Estimated by a model fitted to DFT

Calculations on an AlB2-type YSi2 (10-10)/InTe (111) junction with estimated r2SCAN+rVV10 yield a work of separation per unit area of 1.01 J/m2.

Calculations on a rhombohedral LaAlO3 (11-20)/Lu2O3 (110) junction with estimated r2SCAN+rVV10 yield a work of separation per unit area of 1.81 J/m2.

Calculations on an YZn (111)/AlSb (100) junction with estimated r2SCAN+rVV10 (remark: this method failed a lab check: work of separation) yield a work of separation per unit area of 2.43 J/m2.

Calculations on a Ga (001)/PbSe (100) junction with estimated r2SCAN+rVV10 (remark: this method failed a lab check: work of separation) yield a work of separation per unit area of 0.65 J/m2.

With estimated r2SCAN+rVV10, we obtain for R-3m RbHoS2(10-14) on Cmc21 Si2N2O(100) a work of separation per unit area of 1.32 J/m2.

Calculations on a MoP (0001)/Na2HgO2 (001) junction with estimated r2SCAN+rVV10 (remark: this method failed a lab check: work of separation) yield a work of separation per unit area of 2.92 J/m2.

With estimated r2SCAN+rVV10, we obtain for a monoclinic Ga2O3 (100)/Sr2Nb2O7 (010) junction a work of separation per unit area of 0.81 J/m2.

With estimated r2SCAN+rVV10, we obtain for P4/nmm BaHCl(001) on P63/mmc Na3P(0001) a work of separation per unit area of 0.24 J/m2.